Machine-learning estimates, not calculations

| crystal | method | remark | work of separation per unit area [J m-2] |
|---|---|---|---|
| film of trigonal Ta2C(01-11) on cubic Co2MnSi(110) | ML-predicted r2SCAN+rVV10 | - | 3.83 |
| film of cubic HoTl(110) on chalcopyrite AgAlTe2(110) | ML-predicted r2SCAN+rVV10 | this method failed a lab check: work of separation | 1.22 |
| film of hexagonal LaCu2(10-10) on orthorhombic LaInO3(100) | ML-predicted r2SCAN+rVV10 | this method failed a lab check: work of separation | 2.19 |
| film of trigonal BaMg2Bi2(0001) on α-B6O(0001) | ML-predicted r2SCAN+rVV10 | - | 1.64 |